Surrogate-model predictions

compound & space group & case & theory & result \\
\hline
Y3Al5O12 & Ia-3d & Sn in interstitial configuration carrying total charge 0, garnet & estimated HSE06 & migration barrier 0.7 eV \\
monoclinic HfO2 & P21/c & Be on Hf's site next to interstitial vanadium (V, which isn't a vacancy) & ML-HSE & binding energy (positive if they attract) (Be_Hf(0) + vanadium_i(+3) → Be_Hf–vanadium_i(+3)) 1.93 eV \\